# Surrogate-model predictions (not calculations)

Q: What does ML-r2SCAN meta-GGA give for Y15Ir3Se8S4 [Immm]?
A: The heat of formation is -1.89 eV atom⁻¹.

Q: What does ML-r2SCAN meta-GGA give for a (111)-oriented surface of AgLaCdTe₃ [Pnma, orthorhombic]?
A: The E_vac − E_VBM is 5.17 eV.

Task: estimate the ML-r2SCAN meta-GGA result for GaLi₃GeO₅ [Pna2₁, orthorhombic].
Answer: CBM effective mass 0.48 mₑ

Task: estimate the ML-r2SCAN meta-GGA result for Sn₂ZnAs₂ [R-3m, rhombohedral].
Answer: bulk modulus B0 56 GPa

Task: estimate the ML-r2SCAN meta-GGA result for Y₂Ca₂O₅ [C2/m, monoclinic].
Answer: high-frequency dielectric constant 3.66

Task: estimate the ML-r2SCAN meta-GGA result for an Os₃Ti electrode on a-HfO₂, interfacial oxygen 4.5 nm⁻² (remark: a learned potential made the glass; this method failed a lab check).
Answer: eWF 4.51 eV

Q: What does ML-r²SCAN+rVV10 give for an As (0001) contact to 1L h-BN?
A: The Wad (unrelaxed) is 0.24 J m-2.

Task: estimate the ML-r2SCAN meta-GGA result for the neutral Nb vacancy in Rh₈NbHf₇ [Fm-3m, cubic] (μ_Nb at the Nb-rich limit).
Answer: energy of formation 0.46 eV

Task: estimate the ML-r2SCAN meta-GGA result for the (601) surface of Li5AgO4 [C2].
Answer: E_vac − E_VBM 4.57 eV

Task: estimate the ML-r2SCAN meta-GGA result for a GdSi/ZnO (10-10) Schottky junction.
Answer: interfacial energy -2.17 J m-2

Task: estimate the ML-r2SCAN meta-GGA result for non-crystalline (MgO)₀.₅₃₇(ZrO₂)₀.₄₁₁(B₂O₃)₀.₀₅₃ (remark: a learned potential made the glass).
Answer: total dielectric constant (electronic + ionic) 15.7

Q: What does ML-r²SCAN+rVV10 give for AgNH₃I [P2₁/m, monoclinic]?
A: The bulk modulus B0 is 18.0 GPa.

Q: What does ML-r2SCAN meta-GGA give for SnNi₁₄Ta₃Sc₂ [P6₃/mmc, hexagonal]?
A: The heat of formation is -0.35 eV atom⁻¹.

Q: What does ML-r2SCAN meta-GGA give for non-crystalline (In₂O₃)₀.₅₂₆(Ga₂O₃)₀.₂₂₈(HfO₂)₀.₂₄₆ (remark: a learned potential made the glass)?
A: The total dielectric constant (electronic + ionic) is 15.7.

Task: estimate the ML-r²SCAN+rVV10 result for TiAl₃ (001) [I4/mmm] deposited on BN (0001) [P6₃/mmc] (remark: this method failed a lab check).
Answer: work of interfacial separation 0.39 J m-2

Task: estimate the ML-r²SCAN+rVV10 with HSE06 band edges result for a film of BaSrTi₂O₆ (110) [I4mm] [perovskite (100)] on ThO₂ (110) [Fm-3m].
Answer: valence band discontinuity ΔEv (positive if higher in BaSrTi₂O₆) 0.27 eV

Task: estimate the ML-r2SCAN meta-GGA result for IrMoBaKF₁₄ [Cmcm, orthorhombic] (remark: without LO-TO splitting).
Answer: top zone-centre optical mode 741 cm⁻¹

Q: What does ML-HSE06 with spin–orbit coupling give for the junction between InₓGa₁₋ₓSb (x = 0.5) and In₀.₀₆₂₅Al₀.₈₁₂₅Ga₀.₁₂₅As₀.₁₈₇₅Sb₀.₈₁₂₅ on InAs(001) (remark: this method failed a lab check)?
A: The valence band discontinuity ΔEv (positive if higher in In₀.₅Ga₀.₅Sb) is 0.62 eV.

Task: estimate the ML-r2SCAN meta-GGA result for WZr₆Si₅ [Immm, orthorhombic].
Answer: ωp 2.80 eV

Q: What does ML-r2SCAN meta-GGA give for the neutral Hf vacancy in ordered Hf₀.₅Ti₀.₅N [I4₁/amd, tetragonal] (μ_Hf at the Hf-rich limit)?
A: The energy of formation is 2.49 eV.

Q: What does ML-r2SCAN meta-GGA give for a (010)-oriented surface of ZnAg₂SiO₄ [Pc, monoclinic]?
A: The surface energy per unit area is 0.69 J m-2.

Q: What does ML-r2SCAN meta-GGA give for MoNi₈Ga₉Mn₂Ti₅ [Pmmm, orthorhombic]?
A: The bulk modulus B0 is 151 GPa.

Q: What does ML-r2SCAN meta-GGA give for the (01-12) surface of HfCu8In3 [R3m]?
A: The surface energy per unit area is 1.41 J m-2.

Task: estimate the ML-DD-RSH-CAM result for a substitutional C impurity at the O site in Al₂Ca₄Si₂O₁₁ [C2, monoclinic] (remark: further charges may be stable).
Answer: (0/-) CTL above the VBM 4.07 eV